Estimates, from a fitted model

Each compound, then its ML-estimated polycrystalline bulk modulus [GPa]
Mg0.97Ni0.03WO4 (P2/c): 157
PbH₂O₂: 21.1
cerium iron arsenide (Ce₃FeAs₄): 77
CaYbSi₄N₇: 181
NaCoSi2 (P4/mmm): 76
lead fluoride (Pb₃F₈): 49.3
CaPr₂SiO₆: 142
TmTaH₆O₇: 72
cubic Er₂Hf₂O₇ (erbium hafnate) (Fd3̄m): 176
V0.23Nb0.77: 161
LaTlS2: 39.9
HfNi₃P₂S₁₀: 39.2
AlTe: 27.9
YGa₂Sn₂ intermetallic: 64
chromium platinum carbide (Cr₂PtC): 243
CeB₅.₈₉Cu₀.₃₁: 182
Co₀.₉Pt₁.₁ intermetallic: 229
K₆SbP₃O: 20.5
Cu₅Bi₈ intermetallic: 48.9
Eu2AsO2 (I4/mmm): 67
DySe (dysprosium monoselenide): 84
sodium boride (NaB₆): 132
gadolinium samarium scandium sulfide (Gd₀.₉₉Sm₀.₀₁ScS₃): 83
cadmium arsenide (Cd₂As₆): 48.8
Ca2C: 51
tetragonal beryllium antimonide (BeSb₂) (P4₁2₁2): 55
Mn2RuO4: 144
Li2Se0.98S0.02: 34.7
samarium manganese tin oxide (Sm₂Mn₀.₀₄Sn₁.₉₆O₇): 200
ZrAsO: 139
europium chromium selenide (EuCrSe₃): 71
erbium aluminum iron silicide (Er₆Al₄Fe₁₅Si₁₅): 152